Estimates from a network trained on simulations for materials that may not exist (not calculations):

1. largely disordered BeIr on amorphous Al2O3 with 4.5 O/nm² between them: ML-r²SCAN (remark: a learned potential made the glass; this method failed a lab check) Φ_m,eff 4.71 eV